ML-r2SCAN meta-GGA gives the (1 0 0) facet of diphosphorus triselenide (P$_2$Se$_3$) in C2/m, no. 12 an ionization potential of 5.24 eV. ML-r2SCAN meta-GGA predicts that Zr$_6$PtZn in I4/mmm, no. 139 has an enthalpy of formation of -0.34 eV per atom. ML-r²SCAN with hybrid band edges gives the Ge–amorphous Al$_{0.6}$Mg$_{0.4}$O$_{0.95}$N$_{0.24}$ interface (remark: a learned potential made the glass; this method failed a lab check) an electron injection barrier of 2.23 eV. ML-r2SCAN meta-GGA gives amorphous SiO$_2$/HfO$_2$ with a mixed-oxide dipole layer (75% Ga, 25% Tc) (remark: a learned potential made the glass; this method failed a lab check; the HfO2 is largely crystalline) a ΔV$_{th}$ of 0.019 V. an ML model of a learned potential gives germanium-tellurium-selenium glass (38 at.% Ge, 43 at.% Te and 19 at.% Se) a ρ$_{mass}$ of 5.02 g/cc. ML-r2SCAN meta-GGA predicts that Cu$_2$Ni$_5$Pd$_5$Au$_2$ in P$\bar{1}$, no. 2 has a plasma energy ħω_p of 4.57 eV. ML-r2SCAN meta-GGA predicts that the (211) surface of Sr8Ta14Al7In6 in P4/m has a surface energy of 1.06 J m⁻². ML-r²SCAN with HSE06 band edges gives the Ti$_3$AlC$_2$–Ga$_2$AsSb(001) interface (remark: this method failed a lab check) an electron Schottky barrier of 0.02 eV.